Approximate values from a learned model (not simulated directly).

When intermetallic CoRuAu₂ (#123) is calculated with ML-r2SCAN, the bulk over shear modulus is 3.09.
When lanthanum tin sulfide (LaSn₂S₄) (#63) is calculated with ML-r2SCAN+rVV10, the rms Fermi velocity is 3.40 ×10⁵ m/s.